Machine-learning estimates:

With ML-r2SCAN+rVV10 with HSE06 band edges, we obtain for CaMg2As2(10-11) (P-3m1) on top of LaOS(201) (Cmce) a ΔE_v (film relative to the substrate) of 0.81 eV. Calculations on a HoAu3(NO2)4(NO3)16(10-1) slab [No. 2] with ML-r2SCAN+rVV10 yield a surface energy of 0.24 J m⁻². Calculations on Cs2Be5Ge6P8 [No. 52] (calculated at 300 K) with ML-r2SCAN+rVV10 yield a lattice thermal conductivity without isotope scattering of 5.5 W/(m·K). Calculations on Mn2ZrS4 [No. 139] with ML-r2SCAN and r2SCAN+rVV10 yield an electronic part of the relative permittivity (ε_el) of 9.4. With ML-r2SCAN+rVV10, we obtain for melt-quenched amorphous As10Se78S12 (at.%) (remark: a learned potential made the glass) a ρ of 3.99 g/cm3. With ML-r2SCAN+rVV10, we obtain for the Pb(111)–1L-GaTe interface a rigid work of separation of 0.33 J m⁻². Calculations on Fm-3m Cu(100) on P6222 NbGe2(0001) with ML-r2SCAN+rVV10 (remark: this method failed a lab check) yield a work of interfacial separation of 3.22 J m⁻². With ML-r2SCAN and HSE06, we obtain for C3H14F5N [No. 5] a static dielectric constant κ of 4.44. With ML-DFT-r2SCAN, we obtain for Be3Zn10Cu4Rh9 [No. 46] a Drude plasma frequency of 3.99 eV. Calculations on the interface of GaAs with AlAsP (P content 50%), pseudomorphic on GaAs0.25P0.75(001) with ML-HSE06+SOC (remark: this method failed a lab check) yield a ΔE_v (first layer relative to the second layer) of 0.93 eV. With ML-DFT-r2SCAN, we obtain for Zr3Zn2GaN [No. 227] a predicted band gap of 0.00 eV. Calculations on melt-quenched amorphous Si0.69Sr0.22Sc0.09O1.26N0.32 with ML-DFT-HSE06 (remark: a learned potential made the glass) yield a predicted band gap including tail states of 4.56 eV. With ML-r2SCAN+rVV10, we obtain for GaPSe2S2 [No. 1] (remark: without LO-TO splitting) a highest phonon wavenumber at q = 0 (without LO–TO splitting) of 524 1/cm. Calculations on a platinic oxide(111) slab [No. 1] with ML-DFT-r2SCAN yield a surface energy of 1.45 J m⁻². With ML-DFT-r2SCAN, we obtain for barium orthoborate [No. 58] a CBM effective mass of 0.60 m_e. Calculations on TlZnPuO6 [No. 149] with ML-DFT-r2SCAN yield a ΔE_f of -1.65 eV/atom. Calculations on Al0.875Ga0.125P/In0.25Ga0.75As on GaAs(001) with ML-HSE06+SOC (remark: this method failed a lab check) yield a ΔE_c (second layer relative to the first layer) of 0.03 eV. With ML-r2SCAN+rVV10, we obtain for ZnIn4Cu8Au3 [No. 123] a predicted band gap of 0.00 eV. Calculations on melt-quenched amorphous MgO–SiO2–Al2O3–Ta2O5 (55.3 mol% MgO, 27.1 mol% SiO2, 12.9 mol% Al2O3, 4.7 mol% Ta2O5) with ML-DFT-r2SCAN (remark: a learned potential made the glass) yield a predicted band gap including tail states of 4.15 eV. Calculations on Ca2Mg3InSn5Au2 [No. 8] with ML-DFT-r2SCAN yield a Drude plasma frequency of 3.51 eV. Calculations on NaLa2S3 [No. 194] with ML-DFT-r2SCAN yield a shear elastic modulus of 27.5 GPa. Calculations on a dilute Co dopant in zirconium [No. 194] with ML-DFT-r2SCAN yield a dissolution energy from the elemental solute of 1.00 eV. With ML-DFT-r2SCAN, we obtain for Sr3Cd9Ga2 [Immm] a ΔE_f of -0.29 eV/atom. Calculations on BaSO4(001) (baryte type) with an Au(111) overlayer with ML-r2SCAN+rVV10 with HSE06 band edges yield an electron injection barrier of 4.95 eV.